# Machine-learning estimates

compound; space group; case; functional; remark; result
film of Fe(110) on Ta-terminated TaN(10−12) (tungsten carbide structure); -; -; ML-r²SCAN+rVV10; this method failed a lab check; work of separation 4.27 J/m²
TaVO5(001); No. 62; from the bulk band edges; ML-r2SCAN; -; ionization potential 8.93 eV
Er2Al3N5(010); No. 31; from the bulk band edges; ML-HSE06; 4f levels left out; ionization potential 4.01 eV
Tl2ScYS4; No. 2; -; ML-r²SCAN+rVV10; -; hole mass 0.42 m_e